# Surrogate-model predictions for possibly hypothetical materials (not simulated directly)

We ran ML-r2SCAN meta-GGA on CuSnP3Pd12Rh [P2/m, monoclinic] and found that its second-order elastic constant C13 is 138 GPa.